Properties predicted by machine learning.

crystal & symmetry & method & interband imaginary permittivity ε″ at 1 eV \\
\hline
Zr4Ga5Al & P4/m & ML-r2SCAN & 30.2 \\
Eu5Sn2P6 & Pbam & ML-r2SCAN+rVV10 & 8.5 \\
BaInLa2Zn & I4mm & ML-r2SCAN & 35.1 \\
Sc3ZrSb4 & Cmmm & ML-r2SCAN+rVV10 & 11.3 \\